Estimates, from a fitted model

# ML-estimated band gap [eV]
K₃.₉₅Rb₀.₀₅Zr₃Se₁₅: 1.85
Cs₂BaNb₂S₁₁: 2.09
Ba₂YTa₀.₉₉As₀.₀₁O₆: 4.54
KLu₃Ga₆S₁₄: 2.88
Ge₆Ir(CN₂)₂N₃: 2.97
C₁₁H₄.₈F₇.₂Se₃: 3.01
SrNiSnO₄: 3.07
LiAlF₄ (lithium aluminum tetrafluoride): 12.34